Machine-learning estimates, not calculations

With ML-estimated r2SCAN+rVV10, we obtain for the Cr(111) (Im-3m)/YPt2(111) (Fd-3m) interface a work of separation W_sep of 3.71 J m-2.
With ML-estimated r2SCAN+rVV10, we obtain for Pm-3m HfIr3(100) on I4/mmm TiAl3(001) a work of separation W_sep of 6.71 J m-2.
With ML-estimated r2SCAN+rVV10, we obtain for the Mo3Te4(01-12) (R-3)/PtTe2(0001) (P-3m1) interface a work of separation W_sep of 0.28 J m-2.
With ML-estimated r2SCAN+rVV10, we obtain for the V3B2(100) (P4/mbm)/InGaN2(100) (Pmc21) [wurtzite (11-20)] interface (remark: this method failed a lab check: work of separation) a work of separation W_sep of 4.17 J m-2.
Calculations on the TaMoN(001) (P4/nmm)/DyNiSb(100) (F-43m) interface with ML-estimated r2SCAN+rVV10 (remark: this method failed a lab check: work of separation) yield a work of separation W_sep of 1.97 J m-2.
Calculations on the CaWO4(001) (scheelite structure)–Pt(111) interface with ML-estimated r2SCAN+rVV10 (remark: this method failed a lab check: a work of adhesion's change between two substrates) yield a work of separation W_sep of 0.59 J m-2.
With ML-estimated r2SCAN+rVV10, we obtain for I4/mmm Pt2Si(101) on Fm-3m NaBr(100) (remark: this method failed a lab check: work of separation) a work of separation W_sep of 0.48 J m-2.
With ML-estimated r2SCAN+rVV10, we obtain for the V(110) (Im-3m)/WTe2(001) (Pmn21) interface a work of separation W_sep of 1.83 J m-2.
Calculations on the TiIr3(110) (Pm-3m)/PbTiO3(100) (Pm-3m) interface with ML-estimated r2SCAN+rVV10 (remark: this method failed a lab check: work of separation) yield a work of separation W_sep of 2.47 J m-2.
Calculations on the HfTe3(001) (P21/m)/LiRhO2(10-14) (R-3m) interface with ML-estimated r2SCAN+rVV10 (remark: this method failed a lab check: work of separation) yield a work of separation W_sep of 1.17 J m-2.
With ML-estimated r2SCAN+rVV10, we obtain for the MoO3(100) (Pnma)/Sr2Ta2O7(010) (Cmcm) interface a work of separation W_sep of 0.35 J m-2.
Calculations on Pnna GeAsSe(001) on Fm-3m Cs2SnCl6(100) with ML-estimated r2SCAN+rVV10 yield a work of separation W_sep of 0.15 J m-2.
With ML-estimated r2SCAN+rVV10, we obtain for the TiSi2(010) (Cmcm)/ScAl3(100) (Pm-3m) interface a work of separation W_sep of 2.86 J m-2.
Calculations on the LaSn3(110) (Pm-3m)/MoP(0001) (P-6m2) interface with ML-estimated r2SCAN+rVV10 yield a work of separation W_sep of 3.29 J m-2.
With ML-estimated r2SCAN+rVV10, we obtain for the BeO(10-10) (P63mc)/NiF2(110) (P42/mnm) interface a work of separation W_sep of 0.77 J m-2.
With ML-estimated r2SCAN+rVV10, we obtain for the NaMgF3(001) (Pnma)/ZnTe(110) (F-43m) interface a work of separation W_sep of 0.27 J m-2.
With ML-estimated r2SCAN+rVV10, we obtain for the YCo5(10-10) (P6/mmm)/La2SiO5(10-1) (P21/c) interface (remark: this method failed a lab check: work of separation) a work of separation W_sep of 1.29 J m-2.
With ML-estimated r2SCAN+rVV10, we obtain for Pnnm PtGe2(010) on I-42d AgAlTe2(101) (remark: this method failed a lab check: work of separation) a work of separation W_sep of 0.97 J m-2.
With ML-estimated r2SCAN+rVV10, we obtain for the PrB6(111) (Pm-3m)/CaTi2O4(010) (Cmcm) interface a work of separation W_sep of 1.78 J m-2.
With ML-estimated r2SCAN+rVV10, we obtain for the LaPd3(100) (Pm-3m)/Ca3SnO(100) (Pm-3m) interface (remark: this method failed a lab check: work of separation) a work of separation W_sep of 1.55 J m-2.
With ML-estimated r2SCAN+rVV10, we obtain for the TaN(10-10) (P-6m2)/ZrTe2(0001) (P-3m1) interface a work of separation W_sep of 0.38 J m-2.
Calculations on the FeAs2(101) (Pnnm)/SnO(001) (P4/nmm) interface with ML-estimated r2SCAN+rVV10 yield a work of separation W_sep of 0.73 J m-2.
With ML-estimated r2SCAN+rVV10, we obtain for the Ti3B4(001) (Immm)/TaN(100) (Fm-3m) interface a work of separation W_sep of 5.15 J m-2.
Calculations on the RhTe(10-11) (P63/mmc)/NiS(02-21) (R3m) interface with ML-estimated r2SCAN+rVV10 yield a work of separation W_sep of 1.56 J m-2.